{"compound": "V3Si on BAs(001)", "method": "ML-r2SCAN with HSE06 band edges", "remark": "this method failed a lab check", "electron injection barrier [eV]": 1.13}
{"compound": "TaS2 on diamond(111)", "method": "ML-r2SCAN with HSE06 band edges", "remark": "this method failed a lab check", "electron injection barrier [eV]": 3.93}
{"compound": "TiCu/Si(110) metal-semiconductor junction", "method": "ML-r2SCAN with HSE06 band edges", "remark": "this method failed a lab check", "electron injection barrier [eV]": 0.34}
{"compound": "ScGa/Si(110) metal-semiconductor junction, with Be segregation", "method": "ML-r2SCAN with HSE06 band edges", "remark": "this method failed a lab check", "electron injection barrier [eV]": 0.36}
{"compound": "NbB/BP(001) metal-semiconductor junction", "method": "ML-r2SCAN with HSE06 band edges", "remark": "this method failed a lab check", "electron injection barrier [eV]": 1.17}
{"compound": "HfGe on 3C-SiC(001)", "method": "ML-r2SCAN with HSE06 band edges", "remark": "this method failed a lab check", "electron injection barrier [eV]": 0.35}
{"compound": "La4Rh3 on c-BN(001)", "method": "ML-r2SCAN with HSE06 band edges", "remark": "this method failed a lab check", "electron injection barrier [eV]": 3.58}
{"compound": "TaCo3/3C-SiC(110) metal-semiconductor junction", "method": "ML-r2SCAN with HSE06 band edges", "remark": "this method failed a lab check", "electron injection barrier [eV]": 0.58}
{"compound": "TaRh3/Cd2SeTe(110) metal-semiconductor junction", "method": "ML-r2SCAN with HSE06 band edges", "remark": "this method failed a lab check", "electron injection barrier [eV]": -0.14}
{"compound": "PtSb/3C-SiC(110) metal-semiconductor junction", "method": "ML-r2SCAN with HSE06 band edges", "remark": "this method failed a lab check", "electron injection barrier [eV]": 0.69}
{"compound": "VSi2/3C-SiC(100) metal-semiconductor junction", "method": "ML-r2SCAN with HSE06 band edges", "remark": "this method failed a lab check", "electron injection barrier [eV]": 0.40}
{"compound": "Fe/β-Ga2O3(100) metal-semiconductor junction", "method": "ML-r2SCAN with HSE06 band edges", "remark": "this method failed a lab check", "electron injection barrier [eV]": 0.34}